# Neural-network predictions for known or invented materials

| Compound | Space group | Case | Functional | Remark | (+1/0) defect level above the top of the valence band [eV] |
|---|---|---|---|---|---|
| ordered Bi2Se1.5S1.5 | P-4m2, #115 | vacant Se site (VSe) | ML-DFT-HSE06 | further charges may be stable | 1.23 |